Estimates for ideal, clean interfaces

FeB-type TiSi(001)–Re(0001) interface by ML-predicted r²SCAN+rVV10 (remark: this method has passed no lab check, and failed one on pairs that react) → ideal work of separation 4.22 J m⁻²
Rh2P(110)/Sb2Te3(0001) by ML-predicted r²SCAN+rVV10 (remark: this method failed a lab check: work of separation) → ideal work of separation 1.19 J m⁻²
P6/mmm LaGa2(10-12) on Pnma NiSi(111) by ML-predicted r²SCAN+rVV10 → ideal work of separation 2.62 J m⁻²
YSi(010)/Au(110) by ML-predicted r²SCAN+rVV10 → ideal work of separation 3.16 J m⁻²
Fm-3m AcH2(111) on Pm-3m ZrRh3(111) by ML-predicted r²SCAN+rVV10 → ideal work of separation 2.59 J m⁻²
CoAl(110)/BAs(110) by ML-predicted r²SCAN+rVV10 (remark: this method failed a lab check: work of separation) → ideal work of separation 2.46 J m⁻²
Ta(110)/LiO(11-20) by ML-predicted r²SCAN+rVV10 (remark: this method failed a lab check: work of separation) → ideal work of separation 6.09 J m⁻²
Au2O3(010)/OsP2(001) by ML-predicted r²SCAN+rVV10 → ideal work of separation 3.59 J m⁻²